Estimates only: a machine-learned model predicted what each named method would give, and no value below is a calculation or measurement. Some random noise has been added.

The entry for the Zr_i defect at the junction of PtSi and SiGe(110) (remark: an idealized interface) records the surrogate r2SCAN bulk-to-interface transfer energy (dopant energy at the best interface site minus that in the semiconductor) as about -2.79 eV.
System: F substituting for O as a nearest neighbour of the S interstitial in quartz-type GeO2; functional: surrogate HSE06; binding energy (cost of moving the two defects far apart, all species neutral): 2.8 eV.
Here the pair binding strength (energy by which the neutral pair lies below its separate neutral constituents) for HfSiO4 with a single Cd atom replacing Si sitting right next to the Sc interstitial is given by surrogate HSE06 as about 9.24 eV.
For one N atom in place of a host Si atom at the boundary between Si(111) and a film of ZrGe (FeB type) (remark: an idealized interface), the segregation energy (minimum dopant energy over interface sites minus its energy within the semiconductor) at the surrogate r2SCAN level of theory is -3.57 eV.
With exchange and correlation described by surrogate r2SCAN, the relaxed adhesion energy (work per area to split the interface, minimized over which surface keeps the impurity) for the Bi(0001)/TiSi(210) (FeB structure) stack with Cr at 1.38 monolayer coverage between the layers (remark: not checked against measurements) is about 1.9 J/m2.
The surrogate HSE06 value of the binding energy (energy released when two neutral defects form a neutral pair) for one Li atom in an interstitial position next to F at a site normally held by O in bixbyite In2O3 is 0.14 eV.
Going by surrogate HSE06, the capture energy (drop in energy on adding one neutral interstitial to the neutral cluster) for Ge (Fd-3m) containing interstitial Cr attached to a cluster of one Ga substituted next to a vacancy should be about 2.94 eV.
What does surrogate r2SCAN give for the relaxed film-substrate work of separation of the Cu(111)/B-ended rhenium diboride-type ReB2(0001) interface with 7.9 Ti atoms per square nanometre (remark: not checked against measurements)? about 2.9 J/m².
[surrogate r2SCAN] The work of separation for Co(0001) in contact with rock salt-type BaO(001) across an interface containing C at a coverage of 2/3 ML (remark: not checked against measurements) is about 1.1 J/m2.
Surrogate r2SCAN+rVV10 | an overlayer of Pt(001) on Re-ended rhenium diboride-type ReB2(0001) with a sheet density of 6.9e14 Ti atoms per cm² at the buried interface (remark: this method has passed no lab check, and failed one on pairs that react) | work of separation (relaxed, with the impurity staying on whichever surface gives the lower energy) | 5.15 J/m²
The surrogate HSE06 prediction for the incremental interstitial binding energy of one F atom in an interstitial position attached to a vacant site bordered by four P in substitutional positions in germanium (remark: all defects neutral) is about 0.9 eV.
